* Sr3Cr2O7 (I4/mmm, tetragonal): ML-r²SCAN+U hole effective mass mp* 2.98 m0
* glassy Ge0.44Te0.32Sb0.24: ML-r²SCAN with HSE06's shift (remark: a learned potential made the glass; this method failed a lab check) estimated Tauc gap 0.29 eV
* film of Pb(001) on C-terminated WC(0001): ML-r²SCAN+rVV10 (remark: this method failed a lab check) work of interfacial separation per unit area 2.24 J m⁻²
* Cl solute in Ag at 400 K: ML-r²SCAN free energy of solute segregation to grain boundaries -0.54 eV